Estimated by a model fitted to DFT

ML-predicted r²SCAN+rVV10 gives Fm-3m HfN(100) on C2/m Sc2Si2O7(110) (remark: this method failed a lab check: work of separation) a work of separation W_sep of 1.86 J/m².
ML-predicted r²SCAN+rVV10 predicts that a cubic Fe(110)/rhombohedral KErTe2(10-14) stack (remark: this method failed a lab check: work of separation) has a work of separation W_sep of 1.46 J/m².